Estimates for ideal, clean interfaces

{"compound": "P6/mmm NbB2(10-11) on Fm-3m Th(110)", "method": "ML-predicted r²SCAN+rVV10", "ideal work of separation (W_sep) [J/m2]": 3}
{"compound": "F-43m CdTe(110) on I41/amd ScVO4(101)", "method": "ML-predicted r²SCAN+rVV10", "ideal work of separation (W_sep) [J/m2]": 0.42}
{"compound": "F-43m ZnS(110)/C2/c Y2MoO6(110) interface", "method": "ML-predicted r²SCAN+rVV10", "ideal work of separation (W_sep) [J/m2]": 0.37}
{"compound": "Pm-3m MgAg(100)/Pnma Cd2GeAs4(001) interface", "method": "ML-predicted r²SCAN+rVV10", "remark": "this method failed a lab check: work of separation", "ideal work of separation (W_sep) [J/m2]": 1.09}
{"compound": "Fd-3m LaRu2(100)/Pm-3n Nb3Au(100) interface", "method": "ML-predicted r²SCAN+rVV10", "ideal work of separation (W_sep) [J/m2]": 4.61}
{"compound": "I4/mmm WSi2(101)/P-6m2 MoC(10-10) interface", "method": "ML-predicted r²SCAN+rVV10", "ideal work of separation (W_sep) [J/m2]": 3.83}
{"compound": "Fm-3m HfC(100)/Cmcm HfSi2(010) interface", "method": "ML-predicted r²SCAN+rVV10", "ideal work of separation (W_sep) [J/m2]": 2.78}
{"compound": "P4_2/mnm RuO2(101)/Fm-3m TaN(100) interface", "method": "ML-predicted r²SCAN+rVV10", "ideal work of separation (W_sep) [J/m2]": 3.48}
{"compound": "I4/mmm TiGa3(112)/P6_3/mmc Ti2AlC(0001) interface", "method": "ML-predicted r²SCAN+rVV10", "ideal work of separation (W_sep) [J/m2]": 3.86}
{"compound": "P4/mmm NbRu(101)/I4/mcm Zr2Ni(211) interface", "method": "ML-predicted r²SCAN+rVV10", "ideal work of separation (W_sep) [J/m2]": 4.25}
{"compound": "Pm-3m FeCo(110)/Pm-3m Mg3NF3(100) interface", "method": "ML-predicted r²SCAN+rVV10", "remark": "this method failed a lab check: work of separation", "ideal work of separation (W_sep) [J/m2]": 1.34}
{"compound": "R3m RbIO3(11-20)/P4_2/mnm MgF2(100) interface", "method": "ML-predicted r²SCAN+rVV10", "ideal work of separation (W_sep) [J/m2]": 0.7}